Task: estimate the ML-GGA-PBEsol result for UTa4Be3Au3C2 in P6_3/mmc, #194.
Answer: formation energy -0.36 eV per atom